Surrogate-model predictions (not first-principles results)

At the ML-r2SCAN+rVV10 level, VIr3(111) with a ZnSnF6(01-12) overlayer (remark: this method failed a lab check) shows a work of separation of 1.30 J/m².
At the ML-r2SCAN+rVV10 level, Dy2O2Te(102) with a Na3Sb(0001) overlayer (remark: this method failed a lab check) shows a work of separation of 0.74 J/m².
According to ML-r2SCAN+rVV10, CaAl4O7(110) with an Al4C3(0001) overlayer (remark: this method failed a lab check) has a work of separation of 1.49 J/m².
According to ML-r2SCAN+rVV10, InS(010) with an Ag(111) overlayer (remark: this method failed a lab check) has a work of separation of 1.22 J/m².
At the ML-r2SCAN+rVV10 level, Pmc21 ScAlN2(010) [wurtzite (10-10)] on C2221 Y3TaO7(110) (remark: this method failed a lab check) shows a work of separation of 2.06 J/m².
At the ML-r2SCAN+rVV10 level, BaNb7O9(001) with a Ta2Se(001) overlayer (remark: this method failed a lab check) shows a work of separation of 0.75 J/m².
According to ML-r2SCAN+rVV10, Fm-3m ThGe(100) on P4/nmm BaHBr(001) (remark: this method failed a lab check) has a work of separation of 0.44 J/m².
At the ML-r2SCAN+rVV10 level, ScNiBi(110) with a Nd(0001) overlayer (remark: this method failed a lab check) shows a work of separation of 2.14 J/m².